ML estimates for real and hypothetical materials

O4 Rh1 Y1 Zn1 [Pnma], at 300 K
functional: ML-r²SCAN
median phonon mean free path for heat conduction: 52 nm

Fe1 Ni19 O20 [P$\bar{1}$]
functional: ML-r2SCAN+U
energy of the lowest non-ferromagnetic order relative to the ferromagnetic state: -103 meV per magnetic atom

Fe2 Pb1 Se4 Sn1 [P$\bar{4}$m2]
functional: ML-r2SCAN+rVV10
solar-weighted absorptance of an optically thick sample: 60.1 %

SrGa2Se4 [I-4]
functional: ML-r2SCAN and PBEsol+U
effective d$_{33}$ along the optimum direction: 9.4 pC/N